| Formula | Space group | System | Functional | Remark | Result |
|---|---|---|---|---|---|
| FeGeSc6Sn2 | P63/mmc | - | ML-r2SCAN | without LO-TO splitting | top zone-centre optical mode 304 cm-1 |
| YMg2 | Cmcm | (110) surface | ML-r2SCAN | - | surface energy γ 0.94 J/m^2 |
| amorphous 34.8Ta2O5-48.5ZrO2-16.7La2O3 (mol%) | - | - | ML-r2SCAN+rVV10 | a learned potential made the glass | E_form -3.42 eV per atom |
| Ag alloyed with In (T = 550 K) | - | - | ML-r2SCAN | - | free energy of grain boundary segregation -0.13 eV |
| MnCo5In6 | Immm | (101) surface | ML-r2SCAN | - | workfunction 4.22 eV |
| As4Ba4Bi2Ca3Zn2 | Cmc21 | - | ML-r2SCAN+rVV10 | - | enthalpy of formation -1.15 eV per atom |
| O3S | R-3c | oxygen vacancy (V(O)) | ML-DD-RSH-CAM | further charges may be stable | acceptor level (1-/0) above Ev 4.17 eV |
| Al5FeRh4(1 1 0) | P4/mmm | - | ML-r2SCAN | - | workfunction 4.86 eV |
| CaGa8Mg2P2Sb8 | P21/c | - | ML-r2SCAN+rVV10 | - | Tr(κL)/3 of the isotopically pure material at 300 K (BTE, r2SCAN functional) 3.7 W/m·K |
| Al2Ba3O6 | I4/mmm | interstitial oxygen diffusion, ion charge: -2, path: the easiest | ML-HSE06 on a learned potential's paths | - | activation energy for migration 0.93 eV |
| S2Sr | Pnma | substitutional oxygen impurity at the sulfur site (O(S)), in the growth that favours it most | ML-r2SCAN with HSE06 band edges | further charges may be stable | formation energy ΔEf with the Fermi level at the center of the bandgap 1.58 eV |
| a-Si0.6Hf0.4O2/GaN interface | - | - | ML-r2SCAN with hybrid band edges | a learned potential made the glass; this method failed a lab check | conduction-edge offset (Si0.6Hf0.4O2 relative to GaN) 3.21 eV |